Machine-learning estimates, not calculations

## P-4m2 Si3Ge(112) [diamond structure (110)] on P21/m ZrSe3(001)
ML-predicted r2SCAN+rVV10 results
W$_{sep}$: 0.7 J m⁻²

## Fd-3m Ge (110)/Fd-3m Y$_{2}$Ti$_{2}$O$_{7}$ (110) junction
ML-predicted r2SCAN+rVV10 results
W$_{sep}$: 0.8 J m⁻²